formula; functional; remark; valence offset (film less substrate) [eV]
rhombohedral GeTe (11-20) deposited on SnO2 (100), fit 3; ML-r2SCAN+rVV10 with HSE06 band edges; -; 3.49
GaGeTe (0001) deposited on Ca3SnO (100); ML-r2SCAN+rVV10 with HSE06 band edges; -; -1.18
InGa3N4 (010) [wurtzite (11-20)] deposited on ZnTe (110); ML-r2SCAN+rVV10 with HSE06 band edges; -; -1.06
Ca2Ta2O7 (100) deposited on NaErS2 (0001); ML-r2SCAN+rVV10 with HSE06 band edges; 4f levels left out; -0.12
CdCN2 (11-20) deposited on trigonal SiO2 (10-11), fit 3; ML-r2SCAN+rVV10 with HSE06 band edges; -; 2.63
hexagonal CuAlO2 (10-10) deposited on Cu3TaS4 (100); ML-r2SCAN+rVV10 with HSE06 band edges; -; -0.62
GaS (0001) deposited on BiO2 (111); ML-r2SCAN+rVV10 with HSE06 band edges; -; 1.51
tetragonal ZrO2 (101) deposited on SrZnF4 (101); ML-r2SCAN+rVV10 with HSE06 band edges; -; 1.81